Cd4SeS3 in R3m, no. 160 by ML-r²SCAN+rVV10 => vibrational free energy at 600 K -185 meV/atom
Ta3B6PbO24 in R3, no. 146 by ML-r2SCAN => vibrational free energy at 600 K -16 meV/atom
francium thallium bromide (Fr4TlBr5) in Pmm2, no. 25 by ML-r²SCAN+rVV10 => vibrational free energy at 600 K -310 meV/atom
Al2Te2S in I4_1md, no. 109 by ML-r²SCAN+rVV10 => vibrational free energy at 600 K -155 meV/atom